Machine-learning estimates, not calculations

Formula & Theory & Remark & Work of separation [J/m²] \\
\hline
Fe2B (101)/BaZrN2 (001) stack & ML-r2SCAN+rVV10 & this method failed a lab check: work of separation & 1 \\
Pd3Sn (111)/NiS (11-20) stack & ML-r2SCAN+rVV10 & - & 1.7 \\
P4/nmm CaHI(001) on C2/m Sb2AsS2(20-1) & ML-r2SCAN+rVV10 & - & 0.2 \\
VIr3 (111)/Sr2Ge (010) stack & ML-r2SCAN+rVV10 & this method failed a lab check: work of separation & 2.7 \\
Bi2Ru2O7 (110)/CuCl (110) stack & ML-r2SCAN+rVV10 & this method failed a lab check: work of separation & 0.8 \\
Ni3Sn4 (001)/Ni2Ge (001) stack & ML-r2SCAN+rVV10 & - & 2.9 \\
NbAs (001)/GeAsSe (001) stack & ML-r2SCAN+rVV10 & this method failed a lab check: work of separation & 2.2 \\
Ca (001)–SiC (10−10) (4H structure) interface & ML-r2SCAN+rVV10 & this method failed its lab check & 2.7 \\
Sr (001)–KBr (110) (rock salt structure) interface & ML-r2SCAN+rVV10 & this method failed a lab check: a work of adhesion's change between two substrates & 0.3 \\
ScPd3 (100)/YSb (100) stack & ML-r2SCAN+rVV10 & - & 2.3 \\
P42/mnm RuO2(100) on Fm-3m ThGe(100) & ML-r2SCAN+rVV10 & - & 3 \\
La (111)–YTaO4 (−111) (M′-fergusonite structure) interface & ML-r2SCAN+rVV10 & this method failed a lab check: a work of adhesion's change between two substrates & 1.4 \\
HfSi (001)/bcc W (111) stack & ML-r2SCAN+rVV10 & - & 3.9 \\
Ti(0001) on TiSi2(010) (C49 structure) & ML-r2SCAN+rVV10 & this method has passed no lab check, and failed one on pairs that react & 4.7 \\
Fm-3m Co2MnSn(110) on Pm-3m RuAl(110) & ML-r2SCAN+rVV10 & - & 4.8 \\
Pm-3m ScF3(110) on P63/mmc InGaO3(11-20) & ML-r2SCAN+rVV10 & - & 1.2 \\
TiN (100)/TaNi2 (110) stack & ML-r2SCAN+rVV10 & - & 2.6 \\
Be (0001)/Ni3Ge (111) stack & ML-r2SCAN+rVV10 & - & 3.7 \\
P-62m Pd2Ge(11-21) on C2/c Ta6S(001) & ML-r2SCAN+rVV10 & - & 4.3 \\
Mo2B (001)/ZrMo2 (100) stack & ML-r2SCAN+rVV10 & - & 5.3 \\
TaGe2 (10-10)/Li (100) stack & ML-r2SCAN+rVV10 & - & 2.1 \\
P6/mmm NbAu2(11-20) on Fd-3m MgAl2O4(100) & ML-r2SCAN+rVV10 & this method failed a lab check: work of separation & 1.9 \\
Ni (111)/HgIn (11-20) stack & ML-r2SCAN+rVV10 & - & 2.5 \\
CuSe2 (001)/MgSiN2 (100) stack & ML-r2SCAN+rVV10 & this method failed a lab check: work of separation & 1.6 \\